Machine-learning estimates (not calculations)

Ag2BaCaP8Zn3 in P1
functional: ML-r²SCAN
low-frequency dielectric constant: 18

RePS in P21/c
functional: ML-r²SCAN
low-frequency dielectric constant: 19

Pb(HF2)2 in Fddd
functional: ML-r²SCAN
low-frequency dielectric constant: 19

AgF10Y3 in Fm-3m
functional: ML-r²SCAN
low-frequency dielectric constant: 9

Ba2CuO10PtY4 in Cmmm
functional: ML-r²SCAN and HSE06
low-frequency dielectric constant: 20

ordered Ge2K3.5Li0.5O in P2_1/c
functional: ML-r²SCAN and r²SCAN+rVV10
low-frequency dielectric constant: 11

As2MgSi in Pnma
functional: ML-r²SCAN
low-frequency dielectric constant: 11

Gd2W2O9 in P-1
functional: ML-r²SCAN and HSE06
low-frequency dielectric constant: 21

P2SnTeZn2 in I-4m2
functional: ML-r²SCAN and r²SCAN+rVV10
low-frequency dielectric constant: 12

HKO in P4/nmm
functional: ML-r²SCAN and r²SCAN+rVV10
low-frequency dielectric constant: 8

KScH4P4O14 in P-1
functional: ML-r²SCAN and r²SCAN+rVV10
low-frequency dielectric constant: 5.8

Ca2Cs3S6U in C2/m
functional: ML-r²SCAN+rVV10
low-frequency dielectric constant: 10

F6PdRa in R-3
functional: ML-r²SCAN
low-frequency dielectric constant: 7

Ca2Al8FeO16 in Cccm
functional: ML-r²SCAN, with HSE06's ε∞
low-frequency dielectric constant: 12

Br3GeRb in R3m
functional: ML-r²SCAN and r²SCAN+rVV10
low-frequency dielectric constant: 16

Cd14Se16Ti in Cm
functional: ML-r²SCAN+rVV10
low-frequency dielectric constant: 10

BaPdSc2Se4 in Pbam
functional: ML-r²SCAN and PBEsol+U
low-frequency dielectric constant: 24

GdC2O5 in Pbam
functional: ML-r²SCAN+U and HSE06
low-frequency dielectric constant: 8

WNbO3N in P21/c
functional: ML-HSE
low-frequency dielectric constant: 21

CsNbO3 in R3m
functional: ML-r²SCAN
low-frequency dielectric constant: 21

FeMo3O8Pb2 in P-3m1
functional: ML-r²SCAN+U and HSE06
low-frequency dielectric constant: 24

AlBeInSe4 in P1
functional: ML-r²SCANh
low-frequency dielectric constant: 9

C7H7BrOS in P2_12_12_1
functional: ML-r²SCAN+rVV10 and HSE06
low-frequency dielectric constant: 3.8

Cs3B6H12S4Br in P63mc
functional: ML-r²SCAN
low-frequency dielectric constant: 5.5